{"formula": "NbN (100)/1L InSe", "xc": "ML-r²SCAN+rVV10 with HSE06 band edges", "remark": "this method failed a lab check", "Schottky barrier height for electrons [eV]": 0.27}
{"formula": "monoclinic Nb2O5 (100) on a hexagonal BN (0001) substrate", "xc": "ML-r²SCAN+rVV10 with HSE06 band edges", "band offset VBM(Nb2O5) − VBM(BN) [eV]": -2.08}